* Te2Sb3Ir3 (space group C2/c): ML-r2SCAN+rVV10 DOS(E_F) 0.21 per eV per atom